{"formula": "scheelite-type silver perrhenate", "xc": "ML-r²SCAN", "speed of longitudinal sound waves [km s⁻¹]": 3.12}
{"formula": "Sr3Fe2Co2AgRh8", "sg": "P2/m, #10", "xc": "ML-r²SCAN", "speed of longitudinal sound waves [km s⁻¹]": 4.72}
{"formula": "Ba3FeSn13MoRh4", "sg": "C2221, #20", "xc": "ML-r²SCAN", "speed of longitudinal sound waves [km s⁻¹]": 3.99}
{"formula": "ZrCoLa", "sg": "P-62m, #189", "xc": "ML-r²SCAN", "speed of longitudinal sound waves [km s⁻¹]": 3.80}
{"formula": "CrTeAs2O6", "sg": "P212121, #19", "xc": "ML-r2SCAN+U", "speed of longitudinal sound waves [km s⁻¹]": 3.73}
{"formula": "V6AlAs", "sg": "Pm-3", "xc": "ML-r²SCAN", "speed of longitudinal sound waves [km s⁻¹]": 6.65}
{"formula": "Sr4Ru2As", "sg": "I4/mmm, #139", "xc": "ML-r2SCAN+rVV10", "speed of longitudinal sound waves [km s⁻¹]": 3.81}
{"formula": "Lu2CuFe4O10", "sg": "P21/c, #14", "xc": "ML-r²SCAN", "speed of longitudinal sound waves [km s⁻¹]": 6.25}
{"formula": "Hf2Pd3Zn", "sg": "P4mm, #99", "xc": "ML-r²SCAN", "speed of longitudinal sound waves [km s⁻¹]": 4.39}
{"formula": "NaLiBiF5", "sg": "Imm2", "xc": "ML-r²SCAN", "speed of longitudinal sound waves [km s⁻¹]": 3.78}
{"formula": "TiSi2N4", "sg": "P-3m1, #164", "xc": "ML-r²SCAN", "speed of longitudinal sound waves [km s⁻¹]": 8.20}
{"formula": "Y13Cu4Ni14AgRu12", "sg": "Pmma, #51", "xc": "ML-r²SCAN", "speed of longitudinal sound waves [km s⁻¹]": 5.08}
{"formula": "YSc2Al3Ag6Au12", "sg": "Pmma", "xc": "ML-r²SCAN", "speed of longitudinal sound waves [km s⁻¹]": 3.57}
{"formula": "Ba5Ca6Y2Rh2Au8", "sg": "P-421m, #113", "xc": "ML-r²SCAN", "speed of longitudinal sound waves [km s⁻¹]": 2.96}
{"formula": "Ba2GeS4", "sg": "P21/m, #11", "xc": "ML-r2SCAN+rVV10", "speed of longitudinal sound waves [km s⁻¹]": 3.72}
{"formula": "MgIrAsF", "sg": "P4/nmm, #129", "xc": "ML-r²SCAN", "speed of longitudinal sound waves [km s⁻¹]": 4.57}
{"formula": "Sr2Hg2O2TeS", "sg": "P4mm", "xc": "ML-r²SCAN", "speed of longitudinal sound waves [km s⁻¹]": 3.42}
{"formula": "SrIrAsF", "sg": "P4/nmm", "xc": "ML-r²SCAN", "speed of longitudinal sound waves [km s⁻¹]": 4.33}
{"formula": "Li3Al3SiSnO10", "sg": "P-1, #2", "xc": "ML-r²SCAN", "speed of longitudinal sound waves [km s⁻¹]": 7.35}
{"formula": "Ti3In3Ga6Sn2Pd4", "sg": "Pmm2", "xc": "ML-r²SCAN", "speed of longitudinal sound waves [km s⁻¹]": 4.51}
{"formula": "Cs2KMn3F12", "sg": "C2/c, #15", "xc": "ML-r2SCAN+U", "speed of longitudinal sound waves [km s⁻¹]": 3.82}
{"formula": "Ca2Zn3Ag", "sg": "Cm, #8", "xc": "ML-r²SCAN", "speed of longitudinal sound waves [km s⁻¹]": 4.00}
{"formula": "SrMg5Ir2", "sg": "Immm, #71", "xc": "ML-r²SCAN", "speed of longitudinal sound waves [km s⁻¹]": 4.09}
{"formula": "Sc4Zn3Co2", "sg": "P2/m", "xc": "ML-r²SCAN", "speed of longitudinal sound waves [km s⁻¹]": 5.05}
{"formula": "Zr2MoSi2", "sg": "P4/mbm, #127", "xc": "ML-r²SCAN", "speed of longitudinal sound waves [km s⁻¹]": 6.96}
{"formula": "Pt2B", "sg": "Pnnm", "xc": "ML-r²SCAN", "speed of longitudinal sound waves [km s⁻¹]": 4.31}
{"formula": "Ba2Mg2NiO2Se2", "sg": "I4/mmm", "xc": "ML-r²SCAN", "speed of longitudinal sound waves [km s⁻¹]": 4.78}
{"formula": "Sc3PtSi3", "sg": "I4mm, #107", "xc": "ML-r²SCAN", "speed of longitudinal sound waves [km s⁻¹]": 6.12}
{"formula": "LaMgAu2Al2", "sg": "P-3m1", "xc": "ML-r²SCAN", "speed of longitudinal sound waves [km s⁻¹]": 4.21}
{"formula": "K5Nb2S4Cl9", "sg": "Immm", "xc": "ML-r2SCAN+rVV10", "speed of longitudinal sound waves [km s⁻¹]": 3.53}
{"formula": "NpP2", "sg": "Fm-3m, #225", "xc": "ML-r²SCAN", "speed of longitudinal sound waves [km s⁻¹]": 4.49}
{"formula": "Sr4Ru6O18Cl", "sg": "I23, #197", "xc": "ML-r²SCAN", "speed of longitudinal sound waves [km s⁻¹]": 5.38}